Learned estimates of DFT results (not first-principles results).

BaHf₀.₇₅Ti₀.₂₅O₃/SrSnO₃ heterostructure, pseudomorphic on LaInO₃(001)
functional: an ML model of a dielectric-dependent hybrid+SOC
remark: this method failed a lab check
E_v(BaHf₀.₇₅Ti₀.₂₅O₃) - E_v(SrSnO₃): 0.36 eV

β-AlIn₀.₂₅Ga₀.₇₅O₃/β-(Al₀.₇₅In₀.₂₅)₂O₃ heterostructure, pseudomorphic on β-Al₀.₅Ga₁.₅O₃(010)
functional: an ML model of a dielectric-dependent hybrid+SOC
remark: this method failed a lab check
E_v(β-AlIn₀.₂₅Ga₀.₇₅O₃) - E_v(β-Al₁.₅In₀.₅O₃): 0.16 eV

Ba₀.₅Ca₀.₅Zr₀.₇₅Ge₀.₂₅O₃/LaAl₀.₇₅Lu₀.₂₅O₃ heterostructure, pseudomorphic on BaSn₀.₅Ti₀.₅O₃(001)
functional: an ML model of a dielectric-dependent hybrid+SOC
remark: this method failed a lab check
E_v(Ba₀.₅Ca₀.₅Zr₀.₇₅Ge₀.₂₅O₃) - E_v(LaAl₀.₇₅Lu₀.₂₅O₃): -0.66 eV

β-Al0.25Ga1.75O3/β-In0.5Ga1.5O3 on β-AlGaO3(001)
functional: an ML model of a dielectric-dependent hybrid+SOC
remark: this method failed a lab check
E_v(β-Al₀.₂₅Ga₁.₇₅O₃) - E_v(β-In₀.₅Ga₁.₅O₃): -0.21 eV

β-(Al₀.₃₇₅Ga₀.₆₂₅)₂O₃/β-AlGaO₃ heterostructure, pseudomorphic on β-Al₀.₂₅In₀.₂₅Ga₁.₅O₃(010)
functional: an ML model of a dielectric-dependent hybrid+SOC
remark: this method failed a lab check
E_v(β-Al₀.₇₅Ga₁.₂₅O₃) - E_v(β-AlGaO₃): 0.03 eV

NaTa₀.₅Sb₀.₅O₃/BiGaO₃ heterostructure, pseudomorphic on KTa₀.₅Sb₀.₅O₃(001)
functional: an ML model of a dielectric-dependent hybrid+SOC
remark: this method failed a lab check
E_v(NaTa₀.₅Sb₀.₅O₃) - E_v(BiGaO₃): -1.31 eV

β-Al₀.₇₅In₀.₅Ga₀.₇₅O₃/β-Ga₂O₃ heterostructure, pseudomorphic on β-In₀.₅Ga₁.₅O₃(−201)
functional: an ML model of a dielectric-dependent hybrid+SOC
remark: this method failed a lab check
E_v(β-Al₀.₇₅In₀.₅Ga₀.₇₅O₃) - E_v(β-Ga₂O₃): 0.12 eV

NaSbO₃/LaAl₀.₅In₀.₅O₃ heterostructure, pseudomorphic on GdScO₃(001)
functional: an ML model of a dielectric-dependent hybrid+SOC
remark: this method failed a lab check
E_v(NaSbO₃) - E_v(LaAl₀.₅In₀.₅O₃): -0.59 eV

Ca₀.₅Pb₀.₅TiO₃/CaSn₀.₅Ge₀.₅O₃ heterostructure, pseudomorphic on CaTiO₃(001)
functional: an ML model of a dielectric-dependent hybrid+SOC
remark: this method failed a lab check
E_v(Ca₀.₅Pb₀.₅TiO₃) - E_v(CaSn₀.₅Ge₀.₅O₃): 2.14 eV

Ba₀.₅Ca₀.₅SnO₃/PbZrO₃ heterostructure, pseudomorphic on KTaO₃(001)
functional: an ML model of a dielectric-dependent hybrid+SOC
remark: this method failed a lab check
E_v(Ba₀.₅Ca₀.₅SnO₃) - E_v(PbZrO₃): -1.50 eV

Y₀.₅Bi₀.₅Al₀.₂₅In₀.₇₅O₃/K₀.₅Ag₀.₅NbO₃ heterostructure, pseudomorphic on LaInO₃(001)
functional: an ML model of a dielectric-dependent hybrid+SOC
remark: this method failed a lab check
E_v(Y₀.₅Bi₀.₅Al₀.₂₅In₀.₇₅O₃) - E_v(K₀.₅Ag₀.₅NbO₃): 0.27 eV

β-Al₀.₇₅In₀.₅Ga₀.₇₅O₃/β-(Al₀.₁₂₅Ga₀.₈₇₅)₂O₃ heterostructure, pseudomorphic on β-Al₀.₇₅In₀.₅Ga₀.₇₅O₃(010)
functional: an ML model of a dielectric-dependent hybrid+SOC
remark: this method failed a lab check
E_v(β-Al₀.₇₅In₀.₅Ga₀.₇₅O₃) - E_v(β-Al₀.₂₅Ga₁.₇₅O₃): -0.05 eV